Machine-learning estimates, not calculations

Crystal & Method & Work of separation (WoS) [J/m2] \\
\hline
fcc Pd (111) on trigonal PtSe$_{2}$ (0001) & ML-r2SCAN+rVV10 & 1.8 \\
orthorhombic Pt$_{3}$Ge$_{2}$ (001) on tetragonal TiAl (001) & ML-r2SCAN+rVV10 & 4.4 \\